Estimated by a model fitted to DFT

When I-4 ZnIn2Te4(100) on I-42d AgInS2(101) is calculated with ML-predicted r²SCAN+rVV10, the work of separation (WoS) is 0.55 J/m^2.
We ran ML-predicted r²SCAN+rVV10 on tetragonal Ta2Se(001)/cubic LaNi2(100) and found that its work of separation (WoS) is 1.28 J/m^2.
When Y(0001) on PtSi(011) (MnP structure) is calculated with ML-predicted r²SCAN+rVV10 (remark: this method has passed no lab check, and failed one on pairs that react), the interfacial cleavage energy is 3.49 J/m^2.
We ran ML-predicted r²SCAN+rVV10 on rhombohedral Ni3S2(10-11)/orthorhombic Nb3B4(001) and found that its work of separation (WoS) is 3.29 J/m^2.
When Ia-3 Ho2O3(100) on Fm-3m Cs2ZrCl6(100) is calculated with ML-predicted r²SCAN+rVV10, the work of separation (WoS) is 0.61 J/m^2.
We ran ML-predicted r²SCAN+rVV10 on orthorhombic V2B3(111)/hexagonal LaCu2(10-10) and found that its work of separation (WoS) is 3.1 J/m^2.
When tetragonal CoGa3(001)/cubic Cu3Au(100) is calculated with ML-predicted r²SCAN+rVV10, the work of separation (WoS) is 3.28 J/m^2.
When Nb(110) bonded to LaAlO3(11−20) is calculated with ML-predicted r²SCAN+rVV10 (remark: this method failed a lab check: a work of adhesion's change between two substrates), the interfacial cleavage energy is 1.96 J/m^2.
We ran ML-predicted r²SCAN+rVV10 on P6/mmm YSi2(10-10) on P-6m2 WC(11-20) and found that its work of separation (WoS) is 3.37 J/m^2.
When I41/amd Sn(100) on Fm-3m LaSb(100) is calculated with ML-predicted r²SCAN+rVV10, the work of separation (WoS) is 1 J/m^2.
When tetragonal WB(001)/hexagonal CdS(11-20) is calculated with ML-predicted r²SCAN+rVV10 (remark: this method failed a lab check: work of separation), the work of separation (WoS) is 1.07 J/m^2.
We ran ML-predicted r²SCAN+rVV10 on cubic Si(110)/orthorhombic Ca3SiO(100) and found that its work of separation (WoS) is 1.88 J/m^2.